Please note that all values here are machine-learned estimates of the indicated method's results, not actual calculations or measurements. Some random noise has been added.

Estimated HSE06 | S at an interstitial site attached to a vacant site bordered by four B in substitutional positions in silicon | interstitial detachment energy (cost of moving the added interstitial far from the cluster, all species neutral) | 4.92 eV
As for the nearest-neighbour configuration of N substituting for O and H at an interstitial site in rhombohedral LaAlO3, the binding energy (energy released when two neutral defects form a neutral pair) with estimated HSE06 comes out at 4.1 eV.
If estimated r2SCAN is used for the Nb_i defect at the plane of contact between V (bcc) and SiGe(110) (remark: an idealized interface), the resulting interfacial dopant segregation energy is -2.9 eV.
According to estimated HSE06, the binding energy (separated minus paired, all defects neutral) for the nearest-neighbour configuration of Zr occupying one Si site and H occupying one Si site in SiGe, ordered as zinc blende (the real alloy is random) equals 2.3 eV.
Entry for a layer of Co(0001) on a substrate of Y2O3(110) (bixbyite structure) with O at 6.3 atoms per nm² sandwiched between them (remark: this method failed a lab check: a work of adhesion's change between two substrates): estimated r2SCAN+rVV10 work of separation = 1.2 J/m2.
When Cu(001)/TiO2-ended cubic perovskite-type BaTiO3(001) with 5.0 atoms of O per square nanometre between film and substrate (remark: not checked against measurements) is treated with estimated r2SCAN, the work of separation is about 0.7 J/m2.
The neutral-pair binding energy obtained with estimated HSE06 for the Cd-on-Hf substitution adjacent to the N interstitial in HfSiO4 is about 2.4 eV.
For the bulk-to-interface transfer energy (dopant energy at the best interface site minus that in the semiconductor) of interstitial Ag at an interface site in the Zr/Ge(001) stack (remark: an idealized interface), estimated r2SCAN yields -3.3 eV.
[estimated r2SCAN] The relaxed work of separation for the Cd(0001)/CoSi(110) (FeSi structure) junction incorporating S at 1/4 monolayer coverage (remark: not checked against measurements) is 0.6 J/m².
For a system consisting of the Re(0001)/PdSi(011) (MnP structure) junction incorporating Cl at an areal density of 5.7 nm^-2 (remark: this method has passed no lab check, and failed one on pairs that react), the estimated r2SCAN+rVV10 relaxed separation work (lower of the values for leaving the impurity on the film or on the substrate) is 1.04 J/m2.
If estimated HSE06 is used for the Zn_i defect as a nearest neighbour of substitutional Ca on the Ge site in SiGe (F-43m), the resulting binding energy (energy released when two neutral defects form a neutral pair) is 2.90 eV.
Within the estimated HSE06 approximation, the total binding energy (energy released on assembling the neutral cluster from isolated neutral defects) for the dopant-decorated vacancy InSe3V in Ge (Fd-3m) takes the value 6.9 eV.
Based on estimated r2SCAN, the relaxed separation energy per unit area for the Rh(001)/baddeleyite-type HfO2(-111) junction incorporating 0.42 ML of O (remark: not checked against measurements) is estimated at about 1.0 J/m².
What does estimated r2SCAN+rVV10 give for the interfacial work of separation of Al-ended 211 MAX-type Ti2AlN(0001) covered first with an amount of B equivalent to 0.86 ML and then with Cd(0001) (remark: this method has passed no lab check, and failed one on pairs that react)? 0.9 J/m².
Note that the estimated r2SCAN relaxed adhesion energy (work per area to split the interface, minimized over which surface keeps the impurity) for an interface holding 0.43 ML of Cl between Bi(0001) and Al-ended 211 MAX-type Nb2AlC(0001) (remark: not checked against measurements) is 0.2 J/m².
For the 1NN complex of the Li interstitial with Mn substituting for Si in silicon, the defect binding energy (pair and separate parts all uncharged, positive means bound) expected from estimated HSE06 is about 1.8 eV.
